Surrogate-model predictions

Q: What does ML-estimated HSE06 give for a Mg atom occupying a Si site beside As substituting for N in β-Si3N4?
A: The binding energy of the pair in charge state +3 is 5.38 eV.

Task: estimate the ML-predicted HSE06 result for the Al_Si substitutional defect adjacent to the Co interstitial in 3C-SiC (F-43m).
Answer: binding energy (Fermi level at mid-gap) 0.89 eV

Q: What does ML-estimated HSE06 give for Be at a site normally held by Hf next to one P atom in place of a host O atom in o-HfO2 (Pca21)?
A: The binding energy of the complex formed via Be_Hf(-2) + P_O(+5) → Be_Hf–P_O(+3) is 4.98 eV.

Task: estimate the ML-estimated HSE06 result for the Ti-on-W substitution next to the Si-on-W substitution in tungstenite (WS2) (P63/mmc).
Answer: binding energy with the Fermi level at mid-gap -0.23 eV

Q: What does ML-HSE06 give for Ag in place of one Hf atom paired with an O_i interstitial in HfZrO4 (Pc) (an ordered alloy)?
A: The energy gain upon Ag_Hf(-3) + O_i(-2) → Ag_Hf–O_i(-5) is -0.14 eV.

Task: estimate the ML-predicted HSE06 result for the P_Si-Pd_Si complex in diamond cubic Si (Fd-3m).
Answer: binding energy of the complex formed via P_Si(+1) + Pd_Si(0) → P_Si–Pd_Si(+1) 0.54 eV

Q: What does estimated HSE06 give for interstitial Fe beside Ga in place of one Ge atom in diamond-cubic Ge?
A: The binding energy (positive if they attract) (Fermi level at mid-gap) is 0.47 eV.

Q: What does ML-predicted HSE06 give for Na on Ga's site next to interstitial Ga in wurtzite GaN?
A: The binding energy (positive if they attract) (Na_Ga(-2) + Ga_i(+3) → Na_Ga–Ga_i(+1)) is 4.83 eV.

Q: What does ML-predicted HSE06 give for a complex of Fe occupying one Ga site and a single Al atom replacing Ga at nearest-neighbour separation in beta-Ga2O3 (C2/m)?
A: The binding energy when E_F lies at the host's own trapped hole's level is 0.03 eV.

Q: What does ML-HSE06 give for the Cl_P-Zn_In pair in zinc-blende InP?
A: The E_B (neutral) is 1.89 eV.

Q: What does estimated HSE06 give for substitutional Cl on the O site next to Y occupying one Ge site in quartz-type GeO2?
A: The binding energy at E_F = the conduction band's bottom is 1.04 eV.

Task: estimate the ML-predicted HSE06 result for a complex of Li in place of one Al atom and Sn substituting for Al in 2H-AlN.
Answer: charge-neutral pair binding energy 4.34 eV

Q: What does estimated HSE06 give for the Fe_i defect and the Ca-on-Al substitution on neighbouring sites in α-Al2O3 (R-3c)?
A: The binding energy (positive if they attract) (Fermi level at the conduction band's bottom) is 0.33 eV.

Q: What does surrogate HSE06 give for one Mn atom in an interstitial position and the Cl_O substitutional defect on neighbouring sites in bixbyite In2O3 (Ia-3)?
A: The binding energy (positive if they attract) (Cl_O(+1) + Mn_i(+3) → Cl_O–Mn_i(+4)) is -1.24 eV.

Q: What does estimated HSE06 give for the Na_Ga substitutional defect paired with the Be-on-Ga substitution at nearest-neighbour distance in zinc-blende GaAs?
A: The binding energy (positive if they attract) (Fermi level at the conduction band's bottom) is -0.48 eV.

Q: What does ML-estimated HSE06 give for gallium replacing a tin atom next to magnesium at a tin site in rutile SnO2?
A: The binding energy (positive if they attract) (Ga_Sn(0) + Mg_Sn(0) → Ga_Sn–Mg_Sn(0)) is 1.05 eV.

Q: What does estimated HSE06 give for a complex of S at a N site and a V_N vacancy in Si2N2O (Cmc21)?
A: The binding energy for E_F pinned at the valence band's top is -1.28 eV.

Q: What does ML-HSE06 give for the Al_Si-Sb_Si complex in α-quartz SiO2?
A: The binding energy evaluated at the valence band's top is 0.13 eV.

Task: estimate the ML-HSE06 result for one Ta atom in place of a host B atom next to In occupying one B site in h-BN (P63/mmc).
Answer: binding energy (positive if they attract) (between neutral defects) 0.87 eV

Q: What does estimated HSE06 give for N replacing an O atom paired with a Na atom at an interstitial site in monoclinic ZrO2?
A: The binding energy for N_O(-1) + Na_i(+1) → N_O–Na_i(0) is 0.34 eV.

Task: estimate the surrogate HSE06 result for Sc substituting for In with one Cu atom in place of a host Ga atom as its nearest neighbour in CuAu-I ordered InGaAs2 (an ordered alloy).
Answer: association energy for Cu_Ga(-2) + Sc_In(0) → Cu_Ga–Sc_In(-2) -0.03 eV

Task: estimate the surrogate HSE06 result for a vacancy on the Be site beside substitutional W on the Be sublattice in wurtzite BeO.
Answer: binding energy with the Fermi level at the valence band's top -0.45 eV

Q: What does surrogate HSE06 give for a N_P substitution next to a Ta_Ga substitution in cubic GaP?
A: The energy released by the reaction N_P(0) + Ta_Ga(-1) → N_P–Ta_Ga(-1) is 0.57 eV.

Task: estimate the estimated HSE06 result for the Al_C-In_C complex in diamond.
Answer: binding energy (positive if they attract) (Al_C(-1) + In_C(-1) → Al_C–In_C(-2)) -2.47 eV